Machine-learning estimates, not calculations

Ta2B(001)/Al(100) junction
functional: estimated r2SCAN+rVV10
interface separation energy: 3.96 J/m²